Machine-learning estimates, not calculations

- wurtzite ZnO, Sb on Zn's site next to Si on O's site: ML-HSE06 binding energy of the neutral pair 1.12 eV